{"compound": "GaCrMo2O8", "space_group": "Cm", "method": "ML-r2SCAN+U", "me* [mₑ]": 5.6}
{"compound": "monoclinic lithium metastannate", "space_group": "C2/c", "method": "ML-r2SCAN", "me* [mₑ]": 0.45}
{"compound": "tetragonal InO3Ti", "space_group": "I4/mmm", "method": "ML-r2SCAN+U", "me* [mₑ]": 0.67}
{"compound": "CuHg3AlO5", "space_group": "P-1", "method": "ML-r2SCAN", "me* [mₑ]": 0.82}
{"compound": "orthorhombic BaC3N2SiTi", "space_group": "Cmce", "method": "ML-r2SCAN", "me* [mₑ]": 0.86}
{"compound": "triclinic C14H14CuN2O6", "space_group": "P-1", "method": "ML-r2SCAN+rVV10", "me* [mₑ]": 19.2}
{"compound": "La2Ti4O11", "space_group": "P63/m", "method": "ML-r2SCAN", "me* [mₑ]": 4.6}
{"compound": "orthorhombic GeLi2O4Sr", "space_group": "I222", "method": "ML-r2SCAN", "me* [mₑ]": 0.48}
{"compound": "tetragonal BeNaP", "space_group": "P4/nmm", "method": "ML-r2SCAN+rVV10, without spin-orbit coupling, over all directions", "me* [mₑ]": 0.48}
{"compound": "monoclinic La3NOS2", "space_group": "C2/m", "method": "ML-r2SCAN", "me* [mₑ]": 1.19}
{"compound": "tetragonal BaFSe2Y", "space_group": "P4/nmm", "method": "ML-r2SCAN", "me* [mₑ]": 0.38}
{"compound": "trigonal Co5F21OSb4", "space_group": "P3m1", "method": "ML-r2SCAN+U", "me* [mₑ]": 6.0}
{"compound": "tetragonal Br5Tl3Zn", "space_group": "I4/mcm", "method": "ML-r2SCAN+rVV10", "me* [mₑ]": 0.61}
{"compound": "monoclinic BrCrF6", "space_group": "P21", "method": "ML-r2SCAN", "me* [mₑ]": 10.0}
{"compound": "orthorhombic AsGa10In3S16", "space_group": "Pca21", "method": "ML-r2SCAN+rVV10", "me* [mₑ]": 0.87}
{"compound": "CuCdSiTe3", "space_group": "C2221", "method": "ML-r2SCAN, without spin-orbit coupling, over all directions", "me* [mₑ]": 0.36}